Surrogate-model predictions

[ML-estimated r2SCAN] Ga2O3, +1 state of the Mo interstitial, β-phase: hopping barrier for long-range diffusion = 0.56 eV
[surrogate r2SCAN] ZnTe (space group F-43m), W_Zn-V_Zn pair in the -1 charge state, zinc-blende: activation energy for migration = 1.72 eV
[estimated HSE06] wurtzite AlN, Te_N bound to a nearest-neighbour N vacancy [+2]: activation energy for migration = 4.7 eV
[ML-hybrid DFT (HSE06)] indium monophosphide, vanadium diffusing interstitially, doubly positive: migration barrier = 1.43 eV
[estimated r2SCAN] BAs (space group F-43m), N_i^0, zinc-blende: migration enthalpy = 1.52 eV
[ML-r2SCAN] zinc-blende GaP, vacancy-assisted C on P sites (with V_P) in the -2 charge state: migration barrier = 2.68 eV
[ML-predicted r2SCAN] Si (space group Fd-3m), +2 state of the N_Si-V_Si pair, diamond-cubic: long-range migration barrier = 2.87 eV
[ML-estimated r2SCAN] SiC (space group P63mc), interstitially diffusing Co in charge state 0, 4H: diffusion barrier = 1.57 eV
[estimated r2SCAN] ZrO2 (space group P2_1/c), interstitial vanadium diffusion, monoclinic, net charge +5: migration barrier = 1.98 eV
[surrogate HSE06] garnet Y3Al5O12, +2 state of interstitial Re: long-range migration barrier = 1.43 eV
[ML-predicted r2SCAN] fcc Rh, interstitial He atoms: migration barrier = 0.32 eV
[ML-predicted r2SCAN] YF3, mobile interstitial As carrying total charge -1, orthorhombic: energy barrier for diffusion (excluding formation) = 0.71 eV